Estimated by a model fitted to DFT

Within surrogate r²SCAN+rVV10, ErMg(100) with a Hf(10-10) overlayer is found to have a work of separation per unit area of 2.62 J/m2.